Estimated by a model fitted to DFT

Q: What does ML-predicted HSE06 hybrid DFT give for the P–N complex (P_Si–N_i) in alpha-quartz SiO2?
A: The binding energy of the complex for P_Si⁺¹ + N_i⁺¹ -> (P_Si–N_i)⁺² (positive = bound) is -1.38 eV.

Q: What does estimated HSE06 hybrid DFT give for the F–Zr complex (FGe–ZrGe) in zinc-blende Si0.5Ge0.5 (F-43m, #216) (atomically ordered alloy)?
A: The binding energy of the complex for F_Ge⁺³ + Zr_Ge⁰ -> (F_Ge–Zr_Ge)⁺³ (positive = bound) is 0.47 eV.

Task: estimate the ML-estimated HSE06 hybrid DFT result for the B–H complex (B_Sn–H_i) in α-SnO (P4/nmm, #129).
Answer: binding energy of the complex for Fermi energy at mid-gap (positive = bound) 1.04 eV

Task: estimate the ML-predicted HSE06 hybrid DFT result for a vacancy of Ga next to interstitial Cr in wurtzite GaN (P63mc).
Answer: binding energy of the complex for v_Ga⁰ + Cr_i⁺² -> (v_Ga–Cr_i)⁺² (positive = bound) 3.78 eV

Q: What does ML-predicted HSE06 hybrid DFT give for the Cl–Si complex (ClO–SiO) in monoclinic ZrO2 (P21/c, #14)?
A: The binding energy of the complex for Cl_O⁺¹ + Si_O⁺⁶ -> (Cl_O–Si_O)⁺⁷ (positive = bound) is -0.2 eV.

Task: estimate the ML-estimated HSE06 hybrid DFT result for the As–As complex (AsAl–AsAl) in w-AlN.
Answer: binding energy of the complex for neutral pair from neutral constituents (positive = bound) 0.69 eV

Task: estimate the ML-HSE06 hybrid DFT result for the Ta–H complex (Ta_Al–H_i) in theta-Al2O3.
Answer: binding energy of the complex for Ta_Al⁺¹ + H_i⁻¹ -> (Ta_Al–H_i)⁰ (positive = bound) 1.72 eV

Q: What does ML-HSE06 hybrid DFT give for the Te–K complex (Te_Ge–K_i) in diamond-cubic Ge?
A: The binding energy of the complex for neutral pair from neutral constituents (positive = bound) is 0.07 eV.